Machine-learning estimates, not calculations

Q: What does ML-predicted r²SCAN+rVV10 give for tetragonal Zr2Si(001) on top of B27-TiB(001)?
A: The ideal work of separation (W_sep) is 4.98 J/m².

Q: What does ML-predicted r²SCAN+rVV10 give for cubic LaRu2(100) on top of cubic Mo3Ga(100)?
A: The ideal work of separation (W_sep) is 4.41 J/m².

Task: estimate the ML-predicted r²SCAN+rVV10 result for tetragonal PdHg(101) on top of monoclinic AlNbO4(20-1) (remark: this method failed a lab check: work of separation).
Answer: ideal work of separation (W_sep) 0.41 J/m²

Task: estimate the ML-predicted r²SCAN+rVV10 result for fcc Rh(100) on top of antiperovskite Ti3AlN(100).
Answer: ideal work of separation (W_sep) 5.24 J/m²

Task: estimate the ML-predicted r²SCAN+rVV10 result for cubic HoTl(100) on top of orthorhombic Bi2TeO6(010) (remark: this method failed a lab check: work of separation).
Answer: ideal work of separation (W_sep) 5.27 J/m²

Q: What does ML-predicted r²SCAN+rVV10 give for the Y(0001)–Li3PO4(110) interface (remark: this method failed a lab check: a work of adhesion's change between two substrates)?
A: The separation work is 0.79 J/m².

Task: estimate the ML-predicted r²SCAN+rVV10 result for tetragonal Mo5Si3(110) on top of orthorhombic Cu2SnTe3(010).
Answer: ideal work of separation (W_sep) 2.21 J/m²

Q: What does ML-predicted r²SCAN+rVV10 give for TiSi2(001) (Cmcm) on top of hexagonal TaSi2(0001)?
A: The ideal work of separation (W_sep) is 3.32 J/m².

Task: estimate the ML-predicted r²SCAN+rVV10 result for orthorhombic HfTe5(010) on top of tetragonal CoPt(001).
Answer: ideal work of separation (W_sep) 1.61 J/m²

Task: estimate the ML-predicted r²SCAN+rVV10 result for tetragonal MoO2(100) on top of cubic LaNi2(100).
Answer: ideal work of separation (W_sep) 2.8 J/m²

Task: estimate the ML-predicted r²SCAN+rVV10 result for the Al3Sc(111)–N-terminated Ta2N(−12−11) interface (remark: this method has passed no lab check, and failed one on pairs that react).
Answer: separation work 2.96 J/m²

Q: What does ML-predicted r²SCAN+rVV10 give for Pm-3m BaNbO3(111) on P2/c ZnWO4(110) (remark: this method failed a lab check: work of separation)?
A: The ideal work of separation (W_sep) is 2.83 J/m².

Q: What does ML-predicted r²SCAN+rVV10 give for antifluorite Li2O(111) on top of rhombohedral Sb2Te3(0001)?
A: The ideal work of separation (W_sep) is 0.28 J/m².

Task: estimate the ML-predicted r²SCAN+rVV10 result for tetragonal ZnGa2S4(100) on top of antiperovskite K3AuO(100).
Answer: ideal work of separation (W_sep) 1.06 J/m²

Task: estimate the ML-predicted r²SCAN+rVV10 result for orthorhombic Zr3AlN(021) on top of rock-salt TbAs(100).
Answer: ideal work of separation (W_sep) 2.12 J/m²

Task: estimate the ML-predicted r²SCAN+rVV10 result for I4/mmm MoSi2(110) on Fm-3m VH2(111).
Answer: ideal work of separation (W_sep) 2.68 J/m²

Q: What does ML-predicted r²SCAN+rVV10 give for P63/mcm Ti5Si3(10-10) on R3m ZrCl2(0001) (remark: this method failed a lab check: work of separation)?
A: The ideal work of separation (W_sep) is 0.62 J/m².

Task: estimate the ML-predicted r²SCAN+rVV10 result for Pnma Co2Si(001) on I4/mmm Sr2ZnN2(001) (remark: this method failed a lab check: work of separation).
Answer: ideal work of separation (W_sep) 2.1 J/m²

Q: What does ML-predicted r²SCAN+rVV10 give for hexagonal SrAs(10-10) on top of tetragonal BaZrN2(001)?
A: The ideal work of separation (W_sep) is 0.68 J/m².

Task: estimate the ML-predicted r²SCAN+rVV10 result for I4/mcm Hf2Si(211) on Fm-3m Co2FeAl(111).
Answer: ideal work of separation (W_sep) 4.54 J/m²

Task: estimate the ML-predicted r²SCAN+rVV10 result for the Sb(0001)–MoO2(−101) interface (remark: this method has passed no lab check, and failed one on pairs that react).
Answer: separation work 0.33 J/m²

Task: estimate the ML-predicted r²SCAN+rVV10 result for tetragonal WSi2(001) on top of cubic CeO2(110) (remark: this method failed a lab check: work of separation).
Answer: ideal work of separation (W_sep) 1.82 J/m²

Q: What does ML-predicted r²SCAN+rVV10 give for tetragonal Co2B(110) on top of hexagonal Sr(10-10)?
A: The ideal work of separation (W_sep) is 3.11 J/m².

Q: What does ML-predicted r²SCAN+rVV10 give for trigonal Ag2F(01-11) on top of cubic HfRu(100)?
A: The ideal work of separation (W_sep) is 3.8 J/m².